- Ge0.08As0.4Se0.39S0.13 glass: ML-r2SCAN with HSE06's shift (remark: a learned potential made the glass; this method failed a lab check) predicted optical gap E_opt from Tauc extrapolation 1.6 eV
- manganese lanthanum oxide Mn2La2O7 in #227, La diffusing interstitially, ion charge: 3, path: the easiest: ML-HSE06 on a learned potential's paths migration barrier E_m 2.5 eV
- amorphous SiO2/HfO2 gate stack with 75% Be–25% In oxide dipole layer: ML-r2SCAN meta-GGA (remark: a learned potential made the glass; this method failed a lab check; the HfO2 is largely crystalline) change in threshold voltage 0.06 V
- silicon lanthanum magnesium oxynitride glass (La/(Si+La+Mg) = 0.29, Mg/(Si+La+Mg) = 0.15, N/(N+O) = 0.17): ML-r2SCAN meta-GGA (remark: a learned potential made the glass) energy of formation (E_form) -2.8 eV atom⁻¹
- PtAg2 in P-3m1, (0001) surface: ML-r2SCAN meta-GGA work function 4.5 eV
- BaSnxTi1−xO3 (x = 0.25)/SrSnO3 heterostructure, pseudomorphic on Ba0.5Sr0.5HfO3(001): an ML model of a dielectric-dependent hybrid+SOC (remark: this method failed a lab check) conduction band lineup (SrSnO3 measured from BaSn0.25Ti0.75O3) 0.0 eV
- Y6Mg23Rh in Fm-3m: ML-r2SCAN meta-GGA bulk elastic modulus 44 GPa
- Ca5CoO18Si6 in #2, (001) surface, from the bulk band edges: ML-r2SCAN+U E_vac − E_VBM 6.3 eV
- O3SiZn in #8, temperature: 300 K: ML-r2SCAN meta-GGA lattice thermal conductivity κ_pure of isotopically pure material 6 W m⁻¹ K⁻¹
- Rb3Sr2F7 in I4/mmm: ML-r2SCAN meta-GGA modulus of rigidity (G) 16 GPa
- W0.73Ti0.27 glass: ML-r2SCAN meta-GGA (remark: a learned potential made the glass) mass density (ρ) 15.0 g/cm³
- Si0.88Zn0.12O1.88 glass: ML-r2SCAN+rVV10 (remark: a learned potential made the glass) elastic modulus (E) 63 GPa
- Zr2Ni contact to AlN(0001): ML-r2SCAN with HSE06 band edges (remark: this method failed a lab check) electron Schottky barrier 2.8 eV
- antifluorite Li2O(111)/tetragonal BaTe2(112) heterostructure: ML-r2SCAN+rVV10 with HSE06 band edges valence band lineup (Li2O measured from BaTe2) -2.1 eV
- M'-type O4TaYb: ML-r2SCAN+rVV10 ΔE_f -3.4 eV atom⁻¹
- ordered Ca3SbAs0.5P0.5 in #14, H interstitial, Δμ at the growth limit of lowest defect ΔH_f: ML-r2SCAN+rVV10 with HSE06 band edges (remark: further charges may be stable) ΔH_f (E_F = E_VBM + E_g/2) 1.1 eV
- intermetallic BaPdIn5 in #123: ML-DFT (PBEsol) bulk elastic modulus 50 GPa
- bismuth indium sulfide Bi3InS6 in #160: ML-r2SCAN+rVV10 m_e* 0.3 m_0
- Sb0.38Se0.62 glass: ML-r2SCAN+D3 (remark: a learned potential made the glass) energy of formation (E_form) -0.2 eV atom⁻¹
- aluminum lanthanum silicon oxynitride glass (La/(Al+La+Si) = 0.14, Si/(Al+La+Si) = 0.12, N/(N+O) = 0.35): ML-r2SCAN+rVV10 (remark: a learned potential made the glass) elastic modulus (E) 150 GPa
- As4BrNaO6 in #62, (111) surface: ML-r2SCAN+U surface energy 0.2 J/m2
- olivine-type Mg2Se4Si, F on the Se site, Δμ at the growth limit of lowest defect ΔH_f: ML-r2SCAN with HSE06 band edges (remark: further charges may be stable) ΔH_f (E_F = E_VBM + E_g/2) 1.6 eV
- intermetallic TbGa2Sn2Mo2 in #194, (0001) surface: ML-RPBE ΔE_O (RPBE) -0.2 eV
- Ge0.24Sb0.17Se0.59 glass: ML-r2SCAN+D3 (remark: a learned potential made the glass) energy of formation (E_form) -0.2 eV atom⁻¹
- AuCu contact to GaN(000-1): ML-r2SCAN with HSE06 band edges (remark: this method failed a lab check) electron Schottky barrier 2.3 eV
- magnesium gallium selenide MgGa2Se4 in #173, temperature: 300: ML-r2SCAN+rVV10 directionally averaged lattice thermal conductivity κ_l at room temperature for a monoisotopic composition (Peierls–Boltzmann equation, r2SCAN) 5 W m⁻¹ K⁻¹
- cesium cadmium gallium selenide CsCd4Ga5Se12 in #1, (011) surface: ML-r2SCAN+rVV10 surface energy 0.5 J/m2
- tetragonal HfSiS(001) contact on cubic NaBr(100): ML-r2SCAN+rVV10 with HSE06 band edges (remark: this method failed a lab check) electron Schottky barrier 3.2 eV
- CDySiV2 in #14, (11-1) surface: ML-r2SCAN meta-GGA work function 3.5 eV
- Mg2Er contact to InAlP2(110): ML-r2SCAN meta-GGA interface energy E_int -1.0 J/m2
- intermetallic Li2Mg3Zr3Ru6 in #10: ML-r2SCAN meta-GGA ΔE_f -0.3 eV atom⁻¹
- c-BN(110)/hexagonal MgTe(10-10) heterostructure, lattice match 2: ML-r2SCAN+rVV10 with HSE06 band edges valence band lineup (BN measured from MgTe) -2.3 eV